Surrogate-model predictions

- P63/mmc NiAs(10-10) on Fdd2 Ag2O3(010): surrogate r²SCAN+rVV10 (remark: this method failed a lab check: work of separation) work of separation 4.3 J/m²
- tetragonal MoSi₂(110)/anti-Ruddlesden-Popper Ca₄P₂O(101) stack: surrogate r²SCAN+rVV10 (remark: this method failed a lab check: work of separation) work of separation 1.5 J/m²
- orthorhombic K₂PtS₂(001)/tetragonal Bi₂O₂Te(112) stack: surrogate r²SCAN+rVV10 work of separation 0.6 J/m²
- TaN(10-10) [P-62m]/orthorhombic AuSn₄(001) stack: surrogate r²SCAN+rVV10 work of separation 2.3 J/m²
- tetragonal Pd₄Se(001)/cubic C(100) stack: surrogate r²SCAN+rVV10 (remark: this method failed a lab check: work of separation) work of separation 3.4 J/m²
- tetragonal W₅Si₃(100)/body-centered tetragonal In(110) stack: surrogate r²SCAN+rVV10 work of separation 2.3 J/m²
- P4/mmm CoPt(100) on Fd-3m LuRh2(110): surrogate r²SCAN+rVV10 work of separation 4.8 J/m²
- P63/mmc Co(0001) on P6/mmm BaAg5(10-10): surrogate r²SCAN+rVV10 work of separation 2.1 J/m²
- Fm-3m InTe(111) on R-3m Sb(0001): surrogate r²SCAN+rVV10 work of separation 0.7 J/m²
- zinc-blende ZnTe(100)/tetragonal K₂HgO₂(001) stack: surrogate r²SCAN+rVV10 work of separation 0.4 J/m²
- orthorhombic ScSi(010)/rhombohedral Bi₃Se₄(0001) stack: surrogate r²SCAN+rVV10 work of separation 1.8 J/m²
- Ba(110) on ZnF2(110) (rutile structure): surrogate r²SCAN+rVV10 (remark: this method failed a lab check: a work of adhesion's change between two substrates) work of separation 2.3 J/m²
- orthorhombic BaZnF₄(010)/orthorhombic SrH₂(001) stack: surrogate r²SCAN+rVV10 work of separation 0.6 J/m²
- hexagonal Cd(10-10)/rhombohedral CuRhO₂(10-14) stack: surrogate r²SCAN+rVV10 (remark: this method failed a lab check: work of separation) work of separation 2.1 J/m²
- hexagonal YCu₅(0001)/cubic CuI(100) stack: surrogate r²SCAN+rVV10 (remark: this method failed a lab check: work of separation) work of separation 1.1 J/m²
- rhombohedral Ti₅Al₂C₃(0001)/cubic LaRh₂(111) stack: surrogate r²SCAN+rVV10 work of separation 3.2 J/m²
- orthorhombic Sb₂Se₃(101)/cubic AlP(110) stack: surrogate r²SCAN+rVV10 work of separation 0.9 J/m²
- Pt(001) in contact with HfGeO₄(001): surrogate r²SCAN+rVV10 (remark: this method failed a lab check: a work of adhesion's change between two substrates) work of separation 0.9 J/m²
- trigonal Ta₂C(0001)/cubic TaIr₃(111) stack: surrogate r²SCAN+rVV10 work of separation 6.1 J/m²
- hexagonal perovskite Ba₅Ta₄O₁₅(0001)/rhombohedral CrCl₃(0001) stack: surrogate r²SCAN+rVV10 work of separation 0.3 J/m²
- cubic LaMg(100)/monoclinic CuAl(10-1) stack: surrogate r²SCAN+rVV10 work of separation 2.7 J/m²
- cubic ThN(111)/SnSe(100) [Pnma] stack: surrogate r²SCAN+rVV10 (remark: this method failed a lab check: work of separation) work of separation 1.8 J/m²
- Pd(001) in contact with Si₂N₂O(110): surrogate r²SCAN+rVV10 (remark: this method failed its lab check) work of separation 2 J/m²
- P4/mmm FePt(001) on C2/m Hf2Te(001): surrogate r²SCAN+rVV10 work of separation 2.3 J/m²
- cubic Si(111)/γ-AgI(100) stack: surrogate r²SCAN+rVV10 work of separation 1.3 J/m²
- P42/mnm MgTa2O6(100) on Fm-3m NaBr(100): surrogate r²SCAN+rVV10 work of separation 0.3 J/m²
- hexagonal Be(0001)/cubic TbHg(111) stack: surrogate r²SCAN+rVV10 work of separation 2.4 J/m²
- Cu(111) in contact with ZnO(11−20): surrogate r²SCAN+rVV10 (remark: this method failed a lab check: a work of adhesion's change between two substrates) work of separation 1.4 J/m²
- fcc Rh(100)/cubic LiBr(100) stack: surrogate r²SCAN+rVV10 (remark: this method failed a lab check: work of separation) work of separation 0.8 J/m²
- chalcopyrite MgGeAs₂(100)/monoclinic Ga₂O₃(100) stack: surrogate r²SCAN+rVV10 work of separation 0.5 J/m²
- α-Al(100)/tetragonal CdSnAs₂(100) stack: surrogate r²SCAN+rVV10 (remark: this method failed a lab check: work of separation) work of separation 0.9 J/m²
- orthorhombic Ag₂O₃(010)/rhombohedral Ba₃Nb₂O₈(0001) stack: surrogate r²SCAN+rVV10 work of separation 1.2 J/m²